Machine-learning estimates for materials that may not exist (not simulated directly).

Calculations on melt-quenched amorphous HfMgSiON (24.9 at.% Hf, 12 at.% Mg, 6 at.% Si, 23.4 at.% O and 33.7 at.% N) with ML-r²SCAN+rVV10 (remark: a learned potential made the glass) yield a mass density ρ_m of 7.63 g/cc.